Estimates from a network trained on simulations.

When the Al$_{0.25}$Ga$_{0.75}$N/Mg$_{0.125}$Cd$_{0.1875}$Zn$_{0.6875}$O interface (substrate: ZnO(10$\bar{1}$0)) is calculated with ML-HSE06+SOC (remark: this method failed a lab check), the valence band offset (first layer relative to the second layer) is -0.1 eV.